Compound; Theory; Remark; Result
P-3m1 Pr2O2Se(01-11) on F-43m GaSb(110); ML-r²SCAN+rVV10 with HSE06 band edges; 4f levels left out; valence-band edge of Pr2O2Se above that of GaSb -1.54 eV
Na3AgO2 (001) [Ibam]/SmSI (0001) [R-3m] interface; ML-r²SCAN+rVV10 with HSE06 band edges; 4f levels left out; valence-band edge of Na3AgO2 above that of SmSI 2.23 eV
HfGeO4 (001) [I4_1/a]/Ge2Sb2Te5 (0001) [P-3m1] interface, lattice match 2; ML-r²SCAN+rVV10 with HSE06 band edges; -; valence-band edge of HfGeO4 above that of Ge2Sb2Te5 -4.15 eV
Ga2O3 (10-11) [R-3c]/GeTe (110) [Fm-3m] interface; ML-r²SCAN+rVV10 with HSE06 band edges; -; valence-band edge of Ga2O3 above that of GeTe -4.25 eV
YAlO3 (110) [Pnma]/HfSe2 (0001) [P-3m1] interface; ML-r²SCAN+rVV10 with HSE06 band edges; -; valence-band edge of YAlO3 above that of HfSe2 -1.69 eV
CdS (11-20) [P6_3mc]/Ag2ZnSiS4 (010) [Pc] interface; ML-r²SCAN+rVV10 with HSE06 band edges; -; valence-band edge of CdS above that of Ag2ZnSiS4 -0.20 eV
CaCN2 (01-12) [R-3m]/SiC (110) [F-43m] interface; ML-r²SCAN+rVV10 with HSE06 band edges; -; valence-band edge of CaCN2 above that of SiC -1.25 eV
Th2N2Te (101) [I4/mmm]/HfSiO4 (100) [I4_1/amd] interface; ML-r²SCAN+rVV10 with HSE06 band edges; -; valence-band edge of Th2N2Te above that of HfSiO4 4.30 eV
CaGe2O5 (010) [P-1]/Rb2S3 (110) [Cmc2_1] interface; ML-r²SCAN+rVV10 with HSE06 band edges; -; valence-band edge of CaGe2O5 above that of Rb2S3 -3.21 eV
SrN2O6 (110) [Pa-3]/CsPbCl3 (110) [Pm-3m] interface; ML-r²SCAN+rVV10 with HSE06 band edges; -; valence-band edge of SrN2O6 above that of CsPbCl3 -3.73 eV
SrS (100) [Fm-3m]/YNiBi (110) [F-43m] interface, lattice match 2; ML-r²SCAN+rVV10 with HSE06 band edges; -; valence-band edge of SrS above that of YNiBi -2.96 eV
Li2Te (110) [Fm-3m]/RbLuSe2 (10-14) [R-3m] interface; ML-r²SCAN+rVV10 with HSE06 band edges; -; valence-band edge of Li2Te above that of RbLuSe2 0.10 eV
Ba2PbO4 (001) [I4/mmm]/Cu2O (110) [Pn-3m] interface; ML-r²SCAN+rVV10 with HSE06 band edges; -; valence-band edge of Ba2PbO4 above that of Cu2O -1.44 eV
R-3c Ga2O3(01-12) on P6222 CrSi2(10-10); ML-r²SCAN+rVV10 with HSE06 band edges; -; valence-band edge of Ga2O3 above that of CrSi2 -3.67 eV
Li2Te (110) [Fm-3m]/SrTiO3 (110) [Pm-3m] interface; ML-r²SCAN+rVV10 with HSE06 band edges; -; valence-band edge of Li2Te above that of SrTiO3 2.38 eV
BN (110) [F-43m]/SnO2 (101) [P4_2/mnm] interface; ML-r²SCAN+rVV10 with HSE06 band edges; -; valence-band edge of BN above that of SnO2 1.27 eV